Estimates, from a fitted model

For each compound: ML-estimated band gap [eV]; ML-estimated thermal conductivity [W/(cm K)]; ML-estimated highest phonon frequency [cm⁻¹]; ML-estimated Debye temperature Θ_D [K]
Ba2Nd0.2Y0.8AsO6 is 4.75, 0.0263, 807, 445
CaKLa5O9 is 5.07, 0.0153, 612, 369
GeTe3Sb is 0.43, 0.0069, 266, 174
AlFSe is 3.72, 0.0477, 552, 322
AlTe5YZn2 is 1.32, 0.0109, 322, 202
Al0.95La0.05HO2 is 7.40, 0.064, 2237, 811
Cs2Sn2(BrF)3 is 3.20, 0.0052, 339, 136
Ag2Bi2Cl8In2Se3 (P-62c) is 1.98, 0.00348, 276, 168
HCaN is 3.26, 0.068, 3229, 471
InAgSnS4 is 1.57, 0.0111, 352, 228
Cs0.6Rb0.4SnI3 is 1.39, 0.00294, 108, 115
As2H8I4Pd is 2.01, 0.0138, 2155, 135
Na0.5Li0.5NbSe2O7 is 3.68, 0.0144, 939, 345
CoO6PrRhS is 2.12, 0.0252, 974, 356
K4EuSn3I12 is 1.62, 0.00366, 142, 118
Sn2.46Pb0.54O4 is 2.23, 0.0282, 707, 276